Estimates, from a fitted model

Columns: ML-estimated atomic volume [Å³]; ML-estimated formation enthalpy [eV/atom]
P21/c CsUFeO6 is 17.17 -2.4
Li2UFeTaO8 is 11.58 -2.8
Cs10Th3P10Se36 is 32.8 -0.9
Sr3U2As4S20 is 25.0 -0.9
BaLaUO4 is 17.20 -3.5
I4/mmm USnSe is 24.7 -1.0
NaU3H2F12 is 12.95 -3.5
ThGe2Ru2 is 18.00 -0.72